At the ML-r2SCAN+rVV10 shifted to the HSE06 gap level, Ta₄H₁₂N₂O₁₀Se₂V₂ (P2₁/c, no. 14) shows an onset of direct absorption at 1 per μm of 3.29 eV.